## Al0.125Ga0.875As/AlP on AlAs0.125P0.875(001)
ML-HSE06 + spin-orbit coupling results
remark: this method failed a lab check
conduction band discontinuity ΔE<sub>c</sub> (positive if higher in AlP): -0.57 eV

## In<sub>0.125</sub>Al<sub>0.75</sub>Ga<sub>0.125</sub>N/Mg<sub>0.375</sub>Zn<sub>0.625</sub>O, strained to GaN (10−10)
ML-HSE06 + spin-orbit coupling results
remark: this method failed a lab check
conduction band discontinuity ΔE<sub>c</sub> (positive if higher in Mg<sub>0.375</sub>Zn<sub>0.625</sub>O): -0.29 eV

## AlAs<sub>0.9375</sub>P<sub>0.0625</sub>/In<sub>0.1875</sub>Ga<sub>0.8125</sub>As<sub>0.625</sub>P<sub>0.375</sub>, strained to GaAs (001)
ML-HSE06 + spin-orbit coupling results
remark: this method failed a lab check
conduction band discontinuity ΔE<sub>c</sub> (positive if higher in In<sub>0.1875</sub>Ga<sub>0.8125</sub>As<sub>0.625</sub>P<sub>0.375</sub>): -0.06 eV

## In0.4375Ga0.5625As0.9375Sb0.0625/In0.75Al0.125Ga0.125As0.0625P0.9375 on Zn0.75Cd0.25Se(001)
ML-HSE06 + spin-orbit coupling results
remark: this method failed a lab check
conduction band discontinuity ΔE<sub>c</sub> (positive if higher in In<sub>0.75</sub>Al<sub>0.125</sub>Ga<sub>0.125</sub>As<sub>0.0625</sub>P<sub>0.9375</sub>): 0.42 eV

## In<sub>0.75</sub>Al<sub>0.25</sub>As/In<sub>0.6875</sub>Ga<sub>0.3125</sub>As, strained to InP (001)
ML-HSE06 + spin-orbit coupling results
remark: this method failed a lab check
conduction band discontinuity ΔE<sub>c</sub> (positive if higher in In<sub>0.6875</sub>Ga<sub>0.3125</sub>As): -0.29 eV

## In0.5625Al0.3125Ga0.125As/In0.4375Al0.5625Sb on GaSb(001)
ML-HSE06 + spin-orbit coupling results
remark: this method failed a lab check
conduction band discontinuity ΔE<sub>c</sub> (positive if higher in In<sub>0.4375</sub>Al<sub>0.5625</sub>Sb): 0.97 eV

## Si<sub>0.1875</sub>Ge<sub>0.8125</sub>/Hg<sub>0.0625</sub>Zn<sub>0.9375</sub>Se, strained to GaAs (001)
ML-HSE06 + spin-orbit coupling results
remark: this method failed a lab check
conduction band discontinuity ΔE<sub>c</sub> (positive if higher in Hg<sub>0.0625</sub>Zn<sub>0.9375</sub>Se): -0.09 eV

## Si<sub>0.75</sub>Ge<sub>0.25</sub>/Hg<sub>0.125</sub>Zn<sub>0.875</sub>Se, strained to Ge (110)
ML-HSE06 + spin-orbit coupling results
remark: this method failed a lab check
conduction band discontinuity ΔE<sub>c</sub> (positive if higher in Hg<sub>0.125</sub>Zn<sub>0.875</sub>Se): 0.05 eV